Compound, Symmetry, Functional, Estimated band gap [eV]
SrLa2Sc2O7, I4/mmm, ML-r2SCAN, 3.9